a (10-14)-oriented rhombohedral Bi2SrB2O7 surface (R32) was studied in ML-DFT (r2SCAN), where its E_surf equals 0.50 J/m2.
Within ML-DFT (r2SCAN), monoclinic ordered Ba1.5Sr1.5Cu2O5 (Pc) (remark: without LO-TO splitting) is found to have a highest Γ-point phonon frequency of 579 1/cm.